Estimated by a model fitted to DFT

tetragonal MgF₂(100)/rhombohedral TlBiTe₂(0001) interface
functional: estimated r²SCAN+rVV10
work of separation (WoS): 0.23 J/m^2

orthorhombic V₆Si₅(010)/tetragonal FeNi(100) interface
functional: estimated r²SCAN+rVV10
work of separation (WoS): 5.11 J/m^2

tetragonal Sn(100)/trigonal BaZnO₂(011̄2) interface
functional: estimated r²SCAN+rVV10
remark: this method failed a lab check: work of separation
work of separation (WoS): 0.96 J/m^2

orthorhombic Al₄CO₄(010)/rhombohedral CuFeO₂(011̄2) interface
functional: estimated r²SCAN+rVV10
work of separation (WoS): 1.17 J/m^2